Task: estimate the ML-r2SCAN+rVV10 result for C12H30ZnKN6O6 (space group R-3).
Answer: m_e*[001] 3.5 m₀

Q: What does ML-DFT-r2SCAN give for K3AtSn4 (space group Pmmn)?
A: The m_e*[001] is 0.33 m₀.

Task: estimate the ML-r2SCAN+rVV10 result for CsRbRaBr3Cl3 (space group Pnc2).
Answer: m_e*[001] 2.11 m₀

Task: estimate the ML-DFT-r2SCAN result for Sr2SiO4 (space group Pnma).
Answer: m_e*[001] 0.48 m₀

Q: What does ML-DFT-r2SCAN give for MoO2F2 (space group P-31m)?
A: The m_e*[001] is 2.45 m₀.

Task: estimate the ML-r2SCAN+rVV10 result for Cs2CuSb (space group Cmcm).
Answer: m_e*[001] 0.34 m₀

Q: What does ML-r2SCAN+rVV10 give for Cs7Na3Be3O8 (space group P1)?
A: The m_e*[001] is 0.52 m₀.

Task: estimate the ML-r2SCAN+rVV10 result for matlockite-type BaHBr.
Answer: m_e*[001] 0.69 m₀

Task: estimate the ML-r2SCAN+rVV10 result for AlNOF4 (space group Pbcm).
Answer: m_e*[001] 13.1 m₀

Task: estimate the ML-r2SCAN+rVV10 result for RbNaSi2As2 (space group R32).
Answer: m_e*[001] 0.70 m₀

Task: estimate the ML-DFT-r2SCAN result for Mg2TaMoN5 (space group Cmc21).
Answer: m_e*[001] 2.12 m₀

Q: What does ML-DFT-r2SCAN give for Mg5Ta6Nb4Sb9Pt6Rh6 (space group P-1)?
A: The m_e*[001] is 0.64 m₀.

Task: estimate the ML-DFT-r2SCAN result for LiZn(CO3)(OH) (space group Pmn21).
Answer: m_e*[001] 0.59 m₀

Q: What does ML-r2SCAN+rVV10 give for PrTeCl (space group P4/nmm)?
A: The m_e*[001] is 0.69 m₀.

Task: estimate the ML-r2SCAN+rVV10 result for NaCeTeSe (space group R3m).
Answer: m_e*[001] 22.6 m₀

Task: estimate the ML-DFT-r2SCAN result for CaAs2O6 (space group P63/mcm).
Answer: m_e*[001] 0.59 m₀

Task: estimate the ML-r2SCAN+U result for MnInSbO6 (space group Pbcn).
Answer: m_e*[001] 1.41 m₀

Q: What does ML-r2SCAN+U give for Ca2TiNbO6 (space group P21/m)?
A: The m_e*[001] is 0.96 m₀.

Task: estimate the ML-DFT-r2SCAN result for PdThSe2 (space group P3m1).
Answer: m_e*[001] 1.21 m₀

Task: estimate the ML-DFT-r2SCAN result for AlB15 (space group I212121).
Answer: m_e*[001] 0.56 m₀

Q: What does ML-DFT-r2SCAN give for ZnPdMoO6 (space group P-31c)?
A: The m_e*[001] is 3.4 m₀.

Q: What does ML-DFT-r2SCAN give for Li3Pb2US6 (space group C2/m)?
A: The m_e*[001] is 10.0 m₀.

Task: estimate the ML-DFT-r2SCAN result for Li4Ca2Zr2GeS10 (space group I-42m).
Answer: m_e*[001] 0.94 m₀

Task: estimate the ML-r2SCAN+rVV10 result for NaNpBr6 (space group R-3).
Answer: m_e*[001] 5.8 m₀

Q: What does ML-r2SCAN+rVV10 give for Cs2AgAlAs2 (space group P-1)?
A: The m_e*[001] is 0.38 m₀.

Task: estimate the ML-r2SCAN+rVV10 result for H10SI6Br2 (space group P21).
Answer: m_e*[001] 0.86 m₀

Task: estimate the ML-r2SCAN+U result for CdSiO4 (space group I41md).
Answer: m_e*[001] 1.00 m₀

Q: What does ML-r2SCAN+rVV10 give for Mg2SbSe3Br (space group P-3m1)?
A: The m_e*[001] is 1.32 m₀.

Task: estimate the ML-DFT-r2SCAN result for Gd6Sn3Mo9O40 (space group Cmcm).
Answer: m_e*[001] 5.6 m₀

Task: estimate the ML-r2SCAN+rVV10 result for Rb2La2Te3S (space group P3m1).
Answer: m_e*[001] 1.03 m₀

Task: estimate the ML-r2SCAN+U result for PbZnMn2O6 (space group P-6c2).
Answer: m_e*[001] 1.51 m₀

Q: What does ML-r2SCAN+rVV10 give for SiBAsO6 (space group C2)?
A: The m_e*[001] is 0.66 m₀.